Predictions of a model fitted to DFT for real and hypothetical materials (not calculations):

[ML-DFT (r2SCAN)] RaHfSb2 (100) in I4/mcm, #140: surface energy = 0.46 J/m²
[ML-r2SCAN+U+rVV10] GeMoO4 in P21/c, (100) surface: surface energy = 1.50 J/m²
[ML-DFT (r2SCAN)] Sr3Pd2 in Pnnm, (010) surface: surface energy = 0.53 J/m²
[ML-r2SCAN+rVV10] Cu4S2Cl5 (10-2) in P-1, #2: surface energy = 0.24 J/m²
[ML-DFT (r2SCAN)] Rh8Zn3Si5 (0001) in R3, #146: surface energy = 1.65 J/m²
[ML-DFT (r2SCAN)] LiZr2(AsO4)3 (10-14) in R-3c, #167: surface energy = 0.81 J/m²
[ML-DFT (r2SCAN)] Sc20Se19 (130) in I4/m, #87: surface energy = 0.53 J/m²
[ML-r2SCAN+rVV10] CsRbVSe3 (40-1) in C2/m, #12: surface energy = 0.25 J/m²
[ML-DFT (r2SCAN)] Cu2OBr2 in I41/amd, (101) surface: surface energy = 0.29 J/m²
[ML-r2SCAN+rVV10] Y6Bi2TeSe3 in C2/m, (201) surface: surface energy = 0.84 J/m²
[ML-r2SCAN+rVV10] Cs2HgZn5In2Te10 (041) in C2, #5: surface energy = 0.38 J/m²
[ML-DFT (r2SCAN)] Rb6NbSb17O48 (010) in P1, #1: surface energy = 1.03 J/m²